Machine-learning estimates for known or invented materials (not simulated directly).

NiKSeS (P6$_{3}$mc)
functional: ML-hybrid DFT (HSE06)
predicted band gap: 1.20 eV

BaNi2(PO4)2 (R-3)
functional: ML-hybrid DFT (HSE06)
predicted band gap: 5.57 eV

Cd$_{4}$PbF$_{12}$ (Im$\bar{3}$)
functional: ML-hybrid DFT (HSE06)
predicted band gap: 3.91 eV

K$_{2}$SeSbO$_{6}$ (Fm$\bar{3}$m)
functional: ML-hybrid DFT (HSE06)
predicted band gap: 0.00 eV

Mg$_{4}$BH$_{10}$Rh (P4/nmm)
functional: ML-hybrid DFT (HSE06)
predicted band gap: 1.88 eV

Ir$_{2}$RuMg$_{6}$O$_{12}$ (C2/m)
functional: ML-hybrid DFT (HSE06)
predicted band gap: 1.03 eV

Fe$_{8}$MnZn$_{3}$S$_{16}$ (P$\bar{4}$2$_{1}$c)
functional: ML-hybrid DFT (HSE06)
predicted band gap: 1.79 eV

thallium tin zirconium selenide Tl2SnZrSe4 (P21/c, #14)
functional: ML-hybrid DFT (HSE06)
predicted band gap: 0.85 eV

Cr$_{2}$KTe$_{4}$ (P2$_{1}$/m)
functional: ML-hybrid DFT (HSE06)
predicted band gap: 0.00 eV

Ba6SrCdGe3Se12 (P-1)
functional: ML-hybrid DFT (HSE06)
predicted band gap: 2.46 eV

ZnCdPBr (Pna2$_{1}$)
functional: ML-hybrid DFT (HSE06)
predicted band gap: 2.59 eV

RbRhZnH6 (C2/c)
functional: ML-hybrid DFT (HSE06)
predicted band gap: 3.38 eV

Ag2BiTbSe4 (P2/m)
functional: ML-hybrid DFT (HSE06)
remark: 4f levels left out
predicted band gap: 1.02 eV

CdCr$_{4}$Mg$_{2}$HfSe$_{11}$ (R$\bar{3}$)
functional: ML-DD-RSH-CAM with spin-orbit coupling
predicted band gap: 1.41 eV

Al$_{18}$H$_{24}$CuN$_{6}$O$_{6}$ (P$\bar{1}$)
functional: ML-hybrid DFT (HSE06)
predicted band gap: 1.84 eV

Ga2SiO5 (P-6)
functional: ML-hybrid DFT (HSE06)
predicted band gap: 5.04 eV

Ta$_{2}$Gd$_{8}$Si$_{3}$N$_{2}$O$_{20}$ (Pnma)
functional: ML-hybrid DFT (HSE06)
predicted band gap: 4.04 eV

Sr$_{2}$SBr$_{2}$ (R$\bar{3}$m)
functional: ML-hybrid DFT (HSE06)
predicted band gap: 4.54 eV

Sc$_{4}$Au$_{3}$LaO$_{12}$ (Im$\bar{3}$)
functional: ML-hybrid DFT (HSE06)
predicted band gap: 3.57 eV

Ni$_{3}$K$_{2}$Cl$_{8}$ (R$\bar{3}$m)
functional: ML-hybrid DFT (HSE06)
predicted band gap: 4.30 eV

Sn$_{12}$HTa$_{7}$Te$_{32}$ (P1)
functional: ML-hybrid DFT (HSE06)
predicted band gap: 0.04 eV

Na3Nb3MoSe8 (I-4m2)
functional: ML-hybrid DFT (HSE06)
predicted band gap: 0.78 eV

Hg$_{3}$NiEu$_{4}$Li$_{4}$F$_{24}$ (I4$_{1}$/amd)
functional: ML-hybrid DFT (HSE06)
predicted band gap: 3.46 eV

HfZrCu$_{2}$Sb$_{2}$Pd$_{4}$ (Fmm2)
functional: ML-hybrid DFT (HSE06)
predicted band gap: 0.00 eV